Calculated results with some random noise added

Within approximate HSE06, Si substituting for Ga adjacent to a single Mg atom replacing Ga in β-Ga2O3 is found to have a neutral-state association energy of 3.88 eV. Within approximate HSE06, a complex of a C_B substitution and a Mg atom occupying a B site in hexagonal BN is found to have a +1/0 thermodynamic level (from VBM) of 0.97 eV.